Estimated by a model fitted to DFT

According to surrogate r2SCAN+rVV10, Cu(001) on Y-ended YB2(0001) (aluminium diboride structure) (remark: this method has passed no lab check, and failed one on pairs that react) has an ideal work of separation (W_sep) of 2.8 J m-2.